Machine-learning estimates, not calculations

strontium hafnate (001) grown on beryllium telluride (100) / ML-r2SCAN+rVV10 / work of separation W_sep: 1.72 J m⁻²
I4/mcm Hf2Si(001) on Pmc21 AlGaN2(010) [wurtzite (10-10)] / ML-r2SCAN+rVV10 (remark: this method failed a lab check: work of separation) / work of separation W_sep: 3.09 J m⁻²
SrZnF4(112) grown on hexagonal cadmium selenide (11-20) / ML-r2SCAN+rVV10 / work of separation W_sep: 0.68 J m⁻²
tin(100)/carbon(0001) (graphite type) interface / ML-r2SCAN+rVV10 (remark: this method failed its lab check) / work of separation W_sep: 0.31 J m⁻²